Formula & Space group & Theory & Imaginary dielectric function ε$_{2}$ (interband only) at 0.5 eV \\
\hline
BiHf$_{2}$Sc$_{2}$Ge & R$\bar{3}$m, No. 166 & ML-r2SCAN & 41.7 \\
Pb$_{2}$Lu & P6/mmm, No. 191 & ML-r2SCAN & 53 \\
Se$_{3}$Au$_{4}$Ti$_{7}$ & C2/m, No. 12 & ML-r2SCAN & 60 \\
CaAu3Sn3 & P21/m & ML-r2SCAN & 98 \\
HfNbSi4 & P6/mmm & ML-r2SCAN & 34.1 \\
CoLaPN & P4/nmm, No. 129 & ML-r2SCAN & 8.5 \\
RhNiV$_{4}$ & P$\bar{1}$, No. 2 & ML-r2SCAN & 116 \\
Mo$_{4}$NbW$_{5}$ & P4/mmm, No. 123 & ML-r2SCAN & 44.8 \\
Ba2PdSn & R3m & ML-r2SCAN & 25.1 \\
Ag2SiSbSe4 & P2/m & ML-r2SCAN+rVV10 & 7.6 \\
Bi$_{3}$Zr$_{2}$Hf & Cmcm, No. 63 & ML-r2SCAN+rVV10 & 38.0 \\
Ga$_{8}$Ir$_{2}$Si & C2/m, No. 12 & ML-r2SCAN & 45.3 \\
Ag$_{3}$Mg$_{2}$Sr & P6/mmm, No. 191 & ML-r2SCAN & 74 \\
Ni$_{4}$Co$_{4}$YLa$_{3}$ & P$\bar{3}$m1, No. 164 & ML-r2SCAN & 59 \\
BaAl$_{2}$Bi$_{6}$Sb$_{3}$Pt$_{8}$ & P4/nmm, No. 129 & ML-r2SCAN+rVV10 & 68 \\
Ga$_{10}$Zn$_{5}$Mg$_{6}$Ca$_{3}$ & P2$_{1}$/m, No. 11 & ML-r2SCAN & 85 \\